According to ML-r2SCAN meta-GGA, monoclinic lutetium oxide Lu3O4 (No. 14) (remark: without LO-TO splitting) has a maximum zone-center phonon frequency (no LO-TO splitting) of 598 cm^-1. At the ML-r2SCAN meta-GGA level, Sr2ZrO4 (I41/acd) (remark: without LO-TO splitting) shows a maximum zone-center phonon frequency (no LO-TO splitting) of 737 cm^-1.